Estimated by a model fitted to DFT

| formula | symmetry | system | functional | remark | result |
|---|---|---|---|---|---|
| alpha-quartz SiO2 | P3221 | Fe interstitial adjacent to N substituting for O | ML-predicted HSE06 | shallow levels aren't counted | 0/-1 thermodynamic level (from VBM) 6.01 eV |
| α-GaN | - | Mn_Ga-Y_Ga complex | surrogate HSE06 | shallow levels aren't counted | +2/+1 ionization level above the VBM 0.39 eV |
| wurtzite AlN | P63mc | Re on Al's site next to interstitial Mn | ML-HSE06 | - | binding energy (positive if they attract) (Re_Al(+2) + Mn_i(+2) → Re_Al–Mn_i(+4)) -1.66 eV |
| HfSiO4 | - | interstitial Bi atoms [+1], zircon-type | estimated HSE06 | - | migration enthalpy 0.48 eV |
| HfO2 | Pca21 | Se migration by the interstitial mechanism, polar orthorhombic, charge 0 | surrogate r2SCAN | - | kinetic barrier to long-range diffusion 1.02 eV |
| rutile SnO2 | - | Fe_Sn-Ge_Sn pair | surrogate HSE06 | - | binding energy (Fermi level at the valence band's top) -0.13 eV |
| 4H-SiC | - | O on C's site next to Se on Si's site | ML-HSE06 | - | binding energy for all-neutral constituents 2.44 eV |
| SnO | P4/nmm | interstitially diffusing S in charge state -2, tetragonal | ML-r2SCAN | - | migration barrier 0.43 eV |
| Si-I | - | Cr_i-H_i complex | ML-estimated HSE06 | - | E_B (neutral) 2.1 eV |
| diamond | - | P on C's site next to interstitial Mn | surrogate HSE06 | shallow levels aren't counted | transition level above valence band (0/-1) 5.23 eV |
| MgO | Fm-3m | nearest-neighbour configuration of one Zr atom in place of a host Mg atom and the O monovacancy | ML-estimated HSE06 | shallow levels aren't counted | +1/0 charge-state transition energy above the VBM 5.29 eV |
| zinc-blende AlAs | F-43m | substitutional C on the As sublattice paired with a K atom at an interstitial site | ML-predicted HSE06 | - | binding energy (positive if they attract) (C_As(-1) + K_i(+1) → C_As–K_i(0)) 0.44 eV |
| Hf0.5Zr0.5O2 in hafnia's polar orthorhombic form, with Hf and Zr in alternate (001) planes | - | Ge in place of one Zr atom next to Li replacing a Hf atom | ML-predicted HSE06 | shallow levels aren't counted | energy of the +1/0 transition below the conduction band bottom 4.8 eV |
| CuAu-I ordered InGaAs2 | P-4m2 | La substituting for Ga paired with Y substituting for Ga, an ordered alloy | ML-estimated HSE06 | - | binding energy for all-neutral constituents -0.1 eV |
| α-Al2O3 | R-3c | Ca on the Al site next to Zn at an Al site | ML-estimated HSE06 | - | pair binding energy (Ca_Al(-1) + Zn_Al(0) → Ca_Al–Zn_Al(-1)) 0.39 eV |
| monoclinic ZrO2 | P21/c | nearest-neighbor pair of a Cl atom occupying an O site and Ba at a Zr site | ML-predicted HSE06 | shallow levels aren't counted | -1/-2 charge-state transition energy above the VBM 5.07 eV |
| wurtzite ZnO | P63mc | Nb_Zn-Zn_i pair | estimated HSE06 | - | defect-pair binding energy for Nb_Zn(+1) + Zn_i(+2) + e⁻ → Nb_Zn–Zn_i(+2) -0.12 eV |
| c-BN | - | interstitial Cu next to interstitial F | ML-estimated HSE06 | - | binding energy, neutral complex from neutral partners 5.02 eV |
| zinc-blende InP | F-43m | first-neighbour pair formed by As occupying one P site and the Mg_In substitutional defect | ML-estimated HSE06 | - | equilibrium binding energy at the conduction band's bottom 0.03 eV |
| beta-Si3N4 | P63/m | first-neighbour pair formed by Ca substituting for Si and N substituting for Si | ML-HSE06 | shallow levels aren't counted | thermodynamic 0/-1 level above the valence band 1.48 eV |
| SiGe, ordered as zinc blende (the real alloy is random) | - | nearest-neighbour pair of one Li atom in an interstitial position and Lu substituting for Si | surrogate HSE06 | - | energy released by the reaction Lu_Si(-1) + Li_i(+1) → Lu_Si–Li_i(0) 0.59 eV |
| zinc-blende BAs | - | P on B's site next to interstitial Na | ML-estimated HSE06 | shallow levels aren't counted | thermodynamic charge transition level (+2/+1) from the valence band 0.55 eV |
| zinc-blende CdTe | F-43m | Cr_i-Fe_i complex | ML-estimated HSE06 | shallow levels aren't counted | +2/+1 ionization level above the VBM 0.66 eV |
| fluorite CeO2 | - | Cu_i-N_i complex | ML-HSE06 | - | binding energy associated with Cu_i(+1) + N_i(+1) → Cu_i–N_i(+2) 0.55 eV |
| YF3 | Pnma | Br hopping via vacancies, orthorhombic, on F's site, paired with a vacancy of F, charge +1 | ML-HSE06 | - | migration enthalpy 1.38 eV |
| bulk 2H-MoS2 | - | Y on Mo's site next to a vacancy of Mo | surrogate HSE06 | - | charge-conserving binding energy for Y_Mo(-1) + v_Mo(0) + h⁺ → Y_Mo–v_Mo(0) 1.59 eV |
| zinc-blende ZnS | - | Be on Zn's site next to Se on S's site | estimated HSE06 | - | binding energy (positive if they attract) (Be_Zn(0) + Se_S(+1) → Be_Zn–Se_S(+1)) 0.24 eV |
| fluorite CaF2 | - | interstitial Ca next to interstitial Cu | ML-predicted HSE06 | - | binding energy, neutral complex from neutral partners 2.36 eV |
| In2O3 | - | N in interstitial configuration in charge state +5, bixbyite | surrogate HSE06 | - | migration enthalpy 1.57 eV |
| 2H-WSe2 | - | Fe_i-Mn_i pair | surrogate HSE06 | - | reaction energy gain for Fe_i(+1) + Mn_i(+1) → Fe_i–Mn_i(+2) 0.03 eV |
| Si2N2O | Cmc21 | C_i(0), orthorhombic | surrogate r2SCAN | - | hopping barrier for long-range diffusion 2 eV |
| 2H-WS2 | P63/mmc | Si-on-W substitution directly beside the W monovacancy | ML-HSE06 | - | pair binding energy for a Fermi level at the valence band's top 0.88 eV |